According to ML-r²SCAN, crystalline RuTc on amorphous HfO2 with 4.5 O/nm² between them (remark: a learned potential made the glass) has a work of adhesion W$_{ad}$ for rigid separation of 2.09 J/m^2.